Compound & Space group & Theory & Longitudinal e$_{max}$ [C/m²] \\
\hline
BeBi2SnO6 & R3 & ML-r²SCAN & 4.9 \\
Nb$_{3}$Ir$_{2}$PtAl$_{2}$Sb & I$\bar{4}$m2 & ML-r²SCAN & 0.5 \\
Sr2In2O5 & Ima2 & ML-r²SCAN & 0.6 \\
Gd15Ga3Bi2Te5S35 & P63 & ML-r2SCAN and HSE06 & 0.9 \\
BaSrCaSbAs & Cmc21 & ML-r2SCAN+rVV10 and r2SCAN & 0.3 \\
Ta$_{3}$OBr$_{7}$ & P3m1 & ML-r2SCAN+rVV10 and r2SCAN & 0.4 \\
Ba$_{5}$Bi$_{2}$O$_{10}$ & C222$_{1}$ & ML-r2SCAN and HSE06 & 0.1 \\
InAl7Sb8 & Pmn21 & ML-r2SCAN+rVV10 and r2SCAN & 0.1 \\
CoNbPtO$_{6}$ & R3 & ML-r²SCAN & 0.9 \\
MnNaGaF$_{6}$ & P312 & ML-r2SCAN+U and HSE06 & 0.0 \\
BaCuMgGeSe$_{4}$ & C2 & ML-r2SCAN+rVV10 and r2SCAN & 0.4 \\
SrNbSbO$_{6}$ & P312 & ML-r²SCAN & 0.1 \\
Ag3SnF7 & Cm & ML-r²SCAN & 0.4 \\
DyO(OH) & Pmn21 & ML-r²SCAN & 0.9 \\
K$_{5}$Nd$_{4}$Si$_{4}$O$_{16}$F & I$\bar{4}$ & ML-r²SCAN & 0.1 \\
Rb$_{4}$ZnV$_{5}$O$_{15}$Cl & P4 & ML-r²SCAN & 0.5 \\
Mg$_{2}$SnSe$_{4}$ & I$\bar{4}$2m & ML-r2SCAN+rVV10 and r2SCAN & 0.2 \\
Na$_{3}$CrO$_{4}$F & P$\bar{4}$3m & ML-r²SCAN & 0.4 \\
MgZn$_{3}$Si$_{4}$O$_{12}$ & R3 & ML-r²SCAN & 0.2 \\
Li$_{9}$Cu$_{3}$P$_{4}$Se$_{12}$O$_{4}$ & P312 & ML-r²SCAN & 0.2 \\
CaY$_{4}$O$_{10}$ & Pmm2 & ML-r2SCAN+U and HSE06 & 0.4 \\
Na5Gd4Si4O16F & I-4 & ML-r²SCAN & 0.2 \\
TiV$_{3}$S$_{4}$ & I222 & ML-r²SCAN & 0.5 \\
AgIn$_{5}$Te$_{4}$Se$_{4}$ & P$\bar{4}$2m & ML-r2SCAN+rVV10 and r2SCAN & 0.2 \\